Read every value below as a machine-learned estimate of what the stated method would give, not as a calculation or measurement. Some random noise has been added.

The ML-estimated HSE06 number for the pair stabilization energy (energy saved by combining two neutral defects into a neutral complex) of the nearest-neighbour pair of the F_i defect and Se occupying one Si site in SiGe, ordered as zinc blende (the real alloy is random) is 1.69 eV.
For the TiN(001)/rhenium diboride-type ReB2(11-20) boundary decorated with P at a coverage of 1/3 ML (remark: this method has passed no lab check, and failed one on pairs that react), the relaxed interfacial work of separation at the ML-estimated r2SCAN+rVV10 level of theory is 0.78 J/m2.
The entry for a single S interstitial at the junction of Y and Ge(111) (remark: an idealized interface) records the ML-estimated r2SCAN energy of segregation (dopant at the optimal interface site minus dopant in the semiconductor) as -4.5 eV.
System: polar orthorhombic HfO2 containing Cd at a site normally held by Hf and a single O vacancy as nearest neighbours; functional: ML-estimated HSE06; neutral complex binding energy: 5.7 eV.
Within the ML-estimated HSE06 approximation, the defect-defect binding energy for one Cu atom in an interstitial position and the Mo_i defect on neighbouring sites in zinc-blende CdTe (remark: all defects neutral) takes the value about 0.5 eV.
The value we adopt for the ML-estimated HSE06 neutral-state binding energy of SiGe containing one Co atom in place of a host Ge atom and one Al atom in an interstitial position as nearest neighbours is about 2.5 eV.
The ML-estimated r2SCAN best-site segregation energy (interface minus semiconductor interior) for one In atom in place of a host Si atom at the plane of contact between Pd2Ge and Si(111) (remark: an idealized interface) is about -1.5 eV.
Note on the Tl(0001)/O-ended delafossite-type PtCoO2(0001) interface with Zr at a dose of 9.0e14 cm^-2 (remark: not checked against measurements): relaxed separation work (lower of the values for leaving the impurity on the film or on the substrate) with ML-estimated r2SCAN is 0.1 J/m2.
ML-estimated HSE06 puts the pair binding energy (energy of the isolated neutral defects minus that of the neutral pair) for the Hf-on-Si substitution adjacent to a single Fe atom replacing Si in silicon at about 1.9 eV.
The defect-pair binding energy that ML-estimated HSE06 assigns to the nearest-neighbour pair of the Ru_Ge substitutional defect and the Pt interstitial in SiGe (remark: all defects neutral) is about 1.5 eV.
